Crystal  Space group  System  Functional  Remark  Result
Mg4Rh7V6  Im-3m, cubic  -  ML-r2SCAN  -  modulus of rigidity (G) 69 GPa
In0.25Al0.75P/In0.25Al0.75As on ZnSe0.5Te0.5(110)  -  -  ML-HSE06+SOC  this method failed a lab check  conduction band lineup (second layer measured from the first layer) 0.33 eV
Mg6RhBi2  P-62m, hexagonal  neutral Mg vacancy (V_{Mg}), Mg-rich  ML-r2SCAN  -  formation energy E_f 0.71 eV
MgIn2O4 (magnesium indium oxide)  Fd-3m, cubic  (100) surface  ML-r2SCAN  -  H2O adsorption energy using the regularized-restored SCAN (r²SCAN) functional -1.11 eV
BiPd  Cmcm, orthorhombic  neutral Pd vacancy (V_{Pd}), Pd-rich  ML-r2SCAN  -  formation energy E_f 0.61 eV
Hg0.6875Cd0.3125Te/Cd0.25Mg0.75Te on CdTe(001)  -  -  ML-HSE06+SOC  this method failed a lab check  conduction band lineup (second layer measured from the first layer) 1.52 eV
Si  Fd-3m  N on Si's site, in the growth that favours it most  ML-r2SCAN with HSE06 band edges  further charges may be stable  E_form (EF at midgap) 3.78 eV
Sc3O4  P63/m  -  ML-r2SCAN+rVV10  -  intraband plasma frequency 1.96 eV